1. Cu80W8P12 metallic glass (at.%): ML-DFT-r2SCAN (remark: a learned potential made the glass) average coordination number Z 11.8
2. amorphous In21Ga57Si22: ML-r²SCAN+rVV10 (remark: a learned potential made the glass) average coordination number Z 6.4
3. amorphous As29Ge26Te45: ML-r²SCAN+rVV10 (remark: a learned potential made the glass) average coordination number Z 2.8
4. a-Nb20Si28Se52 (at.%): ML-r²SCAN+rVV10 (remark: a learned potential made the glass) average coordination number Z 3.9
5. W77Y23 metallic glass (at.%): ML-DFT-r2SCAN (remark: a learned potential made the glass) average coordination number Z 12.5
6. a-Ag15Te50S35 (at.%): ML-r²SCAN+rVV10 (remark: a learned potential made the glass) average coordination number Z 3.1
7. amorphous Co42Fe32B22Si4: ML-DFT-r2SCAN (remark: a learned potential made the glass) average coordination number Z 12.2
8. amorphous In29As25Se37Pb9: ML-r²SCAN+rVV10 (remark: a learned potential made the glass) average coordination number Z 3.6
9. Zr47W16B37 metallic glass (at.%): ML-DFT-r2SCAN (remark: a learned potential made the glass) average coordination number Z 11.3
10. a-Nb36Si22Te42 (at.%): ML-r²SCAN+rVV10 (remark: a learned potential made the glass) average coordination number Z 6.0
11. a-Fe29Ge71 (at.%): ML-DFT-r2SCAN (remark: a learned potential made the glass) average coordination number Z 7.7
12. a-Fe18Si48B34 (at.%, ρ = 2.453 g/cm³): ML-r²SCAN+rVV10 (remark: a learned potential made the glass; the potential biases the coordination) average coordination number Z 5.2